Estimated by a model fitted to DFT

At the estimated r2SCAN+rVV10 level, Ca<sub>2</sub>Ge(001) [Pnma] on an AlN(10-10) [P6<sub>3</sub>mc] substrate shows a work of separation W<sub>sep</sub> of 1.6 J m-2.